Estimates, from a fitted model

# ML-estimated formation enthalpy [eV/atom]; ML-estimated modulus of rigidity [GPa]
RbIn13 | -0.09 10
Pr2Mg2Ti9Ir3 | -0.42 43
Tl3Cr3Sb4S12 | -0.53 19
MnV3S8 | -0.91 28
HfCd3 | -0.09 38
CrSiO4 | -2.57 80
AsGa6 | -0.09 33
CdCo | 0.12 40
MgBF5 | -3.43 25
BiSe3 | -0.22 15
Ta8Ga2Sb3Se25 | -0.69 22
LiPCO (space group #160) | -0.92 11
CsSF5 | -2.13 4.3
Na2PdO2 | -1.30 33
OsAu | 0.37 100
OAl | -2.82 66